Within ML-r2SCAN+rVV10, C11F10O5 (space group No. 137) is found to have an electron effective mass of 4.7 m_e.
Ba2Mg5SiAg2O10 (space group Pban) was studied in ML-DFT (r2SCAN), where its electron effective mass equals 0.59 m_e.
Ga8RbCs3Po15H6 (space group No. 2) was studied in ML-r2SCAN+rVV10, where its electron effective mass equals 0.202 m_e.
Os2FeSrBa4O12 (space group No. 75) was studied in ML-r2SCAN+U, where its electron effective mass equals 2.31 m_e.
Within ML-r2SCAN+rVV10, Au2F7 (space group No. 11) is found to have an electron effective mass of 4.4 m_e.
Ir2Sn3NiV3 (space group No. 1) was studied in ML-DFT (r2SCAN), where its electron effective mass equals 1.60 m_e.
Pb4O(BO3)(VO4) (space group P21/c) was studied in ML-DFT (r2SCAN), where its electron effective mass equals 2.8 m_e.
Within ML-DFT (r2SCAN), RhAlF6 (space group No. 148) is found to have an electron effective mass of 4.6 m_e.
Ge15H15ClO6 (space group No. 11) was studied in ML-r2SCAN+rVV10, where its electron effective mass equals 1.05 m_e.
Within ML-r2SCAN+rVV10, KCs2HO (space group No. 123) is found to have an electron effective mass of 0.53 m_e.
C14H16N6MnO4S2 (space group No. 2) was studied in ML-r2SCAN+rVV10, where its electron effective mass equals 5.9 m_e.
Li8LaAl3Bi4Se16 (space group Pnna) was studied in ML-DFT (r2SCAN), where its electron effective mass equals 0.70 m_e.
Within ML-r2SCAN+rVV10, CrSrSeO6 (space group No. 187) is found to have an electron effective mass of 14.0 m_e.
Within ML-DFT (r2SCAN), ordered In1.75Ga0.25S3 (space group No. 15) is found to have an electron effective mass of 0.183 m_e.
Within ML-DFT (r2SCAN), Ag7Pu6F31 (space group R-3) is found to have an electron effective mass of 29 m_e.
Within ML-DFT (r2SCAN), Sr2V2O7 (space group Cmcm) is found to have an electron effective mass of 3.1 m_e.
Within ML-r2SCAN+rVV10, H30C41S3O2 (space group No. 2) is found to have an electron effective mass of 5.3 m_e.
Within ML-r2SCAN+rVV10, CH10GaN3 (space group I41/amd) is found to have an electron effective mass of 0.67 m_e.
Within ML-r2SCAN+rVV10, PbZn(OH)6 (space group R-3) is found to have an electron effective mass of 0.42 m_e.
CsSb2F11 (space group No. 14) was studied in ML-DFT (r2SCAN), where its electron effective mass equals 0.97 m_e.
Within ML-r2SCAN+U, TiSrBaF6 (space group No. 14) is found to have an electron effective mass of 13.9 m_e.
CaBaSi (space group No. 129) was studied in ML-DFT (r2SCAN), where its electron effective mass equals 0.28 m_e.
Within ML-DFT (r2SCAN), Ag2Ba2TeSeCl2 (space group No. 99) is found to have an electron effective mass of 0.33 m_e.
MoBiO4F (space group No. 12) was studied in ML-DFT (r2SCAN), where its electron effective mass equals 1.96 m_e.
Within ML-r2SCAN+rVV10, Mg2S2O4 (space group No. 12) is found to have an electron effective mass of 0.97 m_e.
CaSe2 (space group No. 205) was studied in ML-r2SCAN+rVV10, where its electron effective mass equals 1.80 m_e.
Within ML-r2SCAN, without spin-orbit coupling, over all directions, IrRb4O5 (space group No. 79) is found to have an electron effective mass of 14.4 m_e.
K2CsOI (space group No. 123) was studied in ML-r2SCAN+rVV10, where its electron effective mass equals 0.35 m_e.
ScBe2SmS5 (space group No. 62) was studied in ML-r2SCAN+rVV10, where its electron effective mass equals 0.98 m_e.
Al5P3Se3 (space group No. 25) was studied in ML-DFT (r2SCAN), where its electron effective mass equals 0.40 m_e.
Within ML-r2SCAN+rVV10, B10H16O4 (space group No. 2) is found to have an electron effective mass of 3.1 m_e.
Cs2BrF7 (space group No. 15) was studied in ML-DFT (r2SCAN), where its electron effective mass equals 13.0 m_e.